# Neural-network predictions

ML-r²SCAN+U run on C2MnNiO7 in C2, at T = 300 K finished: τ_median of heat-conducting phonons = 1.43 ps
ML-DFT (r2SCAN) run on HfPt12Sc9Y2 in R-3m finished: optical reflectivity R at 633 nm = 63.3 %
ML-r²SCAN+rVV10 with HSE06 band edges run on Mg2O3Sr10Te9 in Pna21, fluorine-on-tellurium substitution (FTe), optimal growth conditions for forming the defect (remark: further charges may be stable) finished: formation energy (charge +1, Fermi level at VBM) = -0.56 eV
ML-r²SCAN+U run on GaO4Pd2 in C2/c finished: stiffness matrix element C66 = 67.5 GPa